ML-r2SCAN+rVV10 predicts that glassy (SiO2)0.551(B2O3)0.147(Al2O3)0.135(ZnO)0.167 (remark: a learned potential made the glass) has a formation energy of -2.76 eV/atom.
ML-r2SCAN+rVV10 predicts that glassy Si0.6B0.4O0.844N0.637 (remark: a learned potential made the glass) has a formation energy of -1.93 eV/atom.
ML-r2SCAN+rVV10 gives glassy Ge18As25Te26Se31 (at.%) (remark: a learned potential made the glass) a formation energy of -0.02 eV/atom.
ML-r2SCAN+rVV10 gives amorphous Zr37Al31La25Nb7 oxide (remark: a learned potential made the glass) a formation energy of -3.52 eV/atom.
ML-r2SCAN+rVV10 gives glassy As21Te4S75 (at.%) (remark: a learned potential made the glass) a formation energy of 0.04 eV/atom.
ML-r2SCAN+rVV10 predicts that glassy (HfO2)0.544(SiO2)0.431(La2O3)0.026 (remark: a learned potential made the glass) has a formation energy of -3.38 eV/atom.
ML-r2SCAN+rVV10 gives glassy Si0.86Y0.14O0.56N0.913 (remark: a learned potential made the glass) a formation energy of -1.85 eV/atom.
ML-r2SCAN+rVV10 gives glassy Si0.87Al0.13O0.988N0.632 (remark: a learned potential made the glass) a formation energy of -2.14 eV/atom.